formula & symmetry & method & Debye temperature from the mean lattice vibrational frequency [K] \\
\hline
AgCoPdO$_{4}$ & Imma, orthorhombic & ML-r2SCAN+U & 730 \\
CeTiO4 & C2/c & ML-r2SCAN+U & 667 \\
K$_{9}$Ba$_{4}$Sr$_{2}$U$_{3}$S$_{18}$ & P4/mmm, tetragonal & ML-DFT-r2SCAN & 289 \\
Ac$_{2}$Hg$_{5}$ & Ibam, orthorhombic & ML-DFT-r2SCAN & 125 \\
Y3Ga2 & R-3m & ML-r2SCAN+rVV10 & 236 \\
Cs$_{2}$LaHoSe$_{2}$S$_{5}$ & Pnma, orthorhombic & ML-DFT-r2SCAN & 290 \\
BaRaCePtO$_{6}$ & Fm-3m, cubic & ML-DFT-r2SCAN & 532 \\
RbZnPuSe$_{3}$ & P-1, triclinic & ML-r2SCAN+rVV10 & 221 \\
Ba2Cr2Mo2F17 & Cm & ML-r2SCAN+U & 541 \\
FeSn$_{3}$Ge$_{2}$I$_{9}$Br$_{4}$ & C2/m, monoclinic & ML-r2SCAN+rVV10 & 159 \\
Ag$_{6}$PtF$_{12}$ & R-3, rhombohedral & ML-DFT-r2SCAN & 375 \\
Ac$_{6}$Ni$_{4}$Mo$_{6}$O$_{27}$ & C2/m, monoclinic & ML-r2SCAN+U & 636 \\